Values estimated by a neural network for materials that may not exist (not calculations)

amorphous Fe<sub>76</sub>B<sub>8</sub>Ba<sub>8</sub>Ti<sub>8</sub> was studied in ML-r2SCAN (remark: a learned potential made the glass; the modulus is about 15% above a fully relaxed glass's), where its Young's modulus E equals 88 GPa. Within ML-r2SCAN, LuScAl<sub>2</sub>O<sub>6</sub> [Pmc2<sub>1</sub>] is found to have a high-frequency dielectric constant of 3.99. Cd3Mo on amorphous HfO2 was studied in ML-r2SCAN (remark: a learned potential made the glass), where its unrelaxed work of separation equals 0.73 J/m2. the junction between β-(Al<sub>0.625</sub>Ga<sub>0.375</sub>)<sub>2</sub>O<sub>3</sub> and β-(Al<sub>0.75</sub>In<sub>0.25</sub>)<sub>2</sub>O<sub>3</sub>, (010) orientation, at the in-plane lattice constant of β-Al<sub>0.25</sub>In<sub>0.25</sub>Ga<sub>1.5</sub>O<sub>3</sub> was studied in an ML model of a dielectric-dependent hybrid + spin-orbit coupling (remark: this method failed a lab check), where its E<sub>v</sub>(first layer) - E<sub>v</sub>(second layer) equals 0.19 eV. Within ML-r²SCAN+rVV10, the (10-17) surface of Gd2N [R-3m] is found to have a specific surface energy of 1.14 J/m2. Within ML-r2SCAN, Co<sub>2</sub>RuGa<sub>4</sub> [I4/mmm] is found to have a G of 83 GPa. Within ML-r²SCAN+rVV10, a film of Ti<sub>2</sub>InN (0001) on MgAl<sub>2</sub>C<sub>2</sub> (0001) (remark: this method failed a lab check) is found to have an ideal work of separation (W<sub>sep</sub>) of 2.47 J/m2. a LaMg (100) contact to LaNbO<sub>4</sub> (010), coincidence cell 2 was studied in ML-r²SCAN+rVV10 with HSE06 band edges (remark: this method failed a lab check), where its n-type Schottky barrier equals 0.51 eV. Lu<sub>3</sub>Ga<sub>3</sub>Ir<sub>2</sub>O<sub>12</sub> [Ia-3d] was studied in ML-r2SCAN, where its bulk modulus B equals 188 GPa. K<sub>6</sub>Ge<sub>2</sub>O<sub>7</sub> [P2<sub>1</sub>/c] was studied in ML-r2SCAN (remark: without LO-TO splitting), where its highest optical phonon frequency at Γ equals 785 1/cm. Within ML-r²SCAN+rVV10, a (110) slab of Ga<sub>2</sub>PoSe<sub>4</sub> [I4/m] (from the bulk band edges) is found to have an ionization energy of 5.37 eV. amorphous P66Ti24Al10 oxide was studied in ML-r²SCAN with HSE06's shift (remark: a learned potential made the glass; this method failed a lab check), where its predicted Tauc gap equals 4.26 eV. 1L-SnS<sub>2</sub> in contact with Al (100) was studied in ML-r²SCAN+rVV10, where its unrelaxed work of separation W<sub>sep</sub> equals 7.55 J/m2. MoIr on top of ZnSe (001) was studied in ML-r2SCAN, where its interface energy equals 1.71 J/m2. Cs<sub>2</sub>RbScF<sub>10</sub> [P4mm] was studied in ML-r2SCAN, where its G equals 7.4 GPa. LaCoGe<sub>2</sub> [Cmcm] was studied in ML-r2SCAN, where its bulk resistivity at room temperature equals 39.9 μΩ-cm. Within ML-r²SCAN+rVV10, a film of NiTe<sub>2</sub> (0001) on SrTi<sub>2</sub>O<sub>5</sub> (10-1) (C2) (remark: this method failed a lab check) is found to have an ideal work of separation (W<sub>sep</sub>) of 0.38 J/m2. Nb<sub>10</sub>O<sub>13</sub> [C2/m] was studied in ML-r²SCAN+U, where its intraband plasma frequency equals 1.83 eV. NaCaAs [P-62m] was studied in ML-r2SCAN (remark: without LO-TO splitting), where its highest optical phonon frequency at Γ equals 242 1/cm. Within ML-r2SCAN, Sr-celsian (strontium aluminosilicate) [C2/c] (remark: without LO-TO splitting) is found to have a highest optical phonon frequency at Γ of 1132 1/cm. the junction between PbZr<sub>0.25</sub>Sn<sub>0.75</sub>O<sub>3</sub> and YInO<sub>3</sub>, (001) orientation, at the in-plane lattice constant of Ba<sub>0.5</sub>Pb<sub>0.5</sub>Hf<sub>0.5</sub>Ti<sub>0.5</sub>O<sub>3</sub> was studied in an ML model of a dielectric-dependent hybrid + spin-orbit coupling (remark: this method failed a lab check), where its E<sub>v</sub>(first layer) - E<sub>v</sub>(second layer) equals 0.45 eV. Within ML-r²SCAN with HSE06 band edges, the N<sub>Se</sub> defect in CuZn<sub>2</sub>InSe<sub>4</sub> [I-42m] (remark: further charges may be stable) is found to have an ε(-1/0) − E<sub>v</sub> of 0.19 eV. Within ML-r²SCAN with HSE06 band edges, S vacancy in K2Ag4S3 [C2/m] (in the growth that favours it most) (remark: further charges may be stable) is found to have a formation energy ΔE<sub>f</sub> with the Fermi level at the center of the bandgap of 1.42 eV. amorphous SiO<sub>2</sub>/HfO<sub>2</sub> with a mixed-oxide dipole layer (75% Ag, 25% Ba) was studied in ML-r2SCAN (remark: a learned potential made the glass; this method failed a lab check; the HfO2 is largely crystalline), where its V<sub>th</sub> shift equals -1.099 V. Within ML-r²SCAN+rVV10 with HSE06 band edges, a Ho<sub>2</sub>O<sub>3</sub> (110)/cubic GeTe (110) heterostructure (remark: 4f levels left out) is found to have an E<sub>v</sub>(film) - E<sub>v</sub>(substrate) of -3.53 eV. Within ML-BEEF-vdW, on RPBE's structures, a (10-10) slab of GdNi<sub>2</sub>Zn<sub>3</sub> [P6/mmm] is found to have a ΔE_OH* (BEEF-vdW) of -1.71 eV. Within ML-HSE06 on a learned potential's paths, Ca migration by the interstitial mechanism in Ca2TiO4 [P4122] (charge: 2, path: the easiest) is found to have a barrier height for migration of 0.21 eV. Within ML-r2SCAN, BiAuTe<sub>2</sub> [P321] is found to have a predicted bandgap energy of 0.58 eV. P2/c InNbO4(110) on C2/c Rb2PaF7(001), fit 2 was studied in ML-r²SCAN+rVV10 (remark: this method failed a lab check), where its ideal work of separation (W<sub>sep</sub>) equals 0.90 J/m2. Within ML-r2SCAN, UTaN<sub>2</sub> [Pnma] is found to have a bulk modulus B of 252 GPa. the junction between InGaAs (In fraction 0.5) and In<sub>0.3125</sub>Al<sub>0.6875</sub>As<sub>0.75</sub>Sb<sub>0.25</sub>, (001) orientation, at the in-plane lattice constant of InP was studied in ML-HSE06 + spin-orbit coupling (remark: this method failed a lab check), where its E<sub>v</sub>(first layer) - E<sub>v</sub>(second layer) equals 0.03 eV. amorphous As<sub>50</sub>Se<sub>30</sub>S<sub>20</sub> was studied in ML-r²SCAN+rVV10 (remark: a learned potential made the glass), where its ΔE<sub>form</sub> equals -0.02 eV/atom.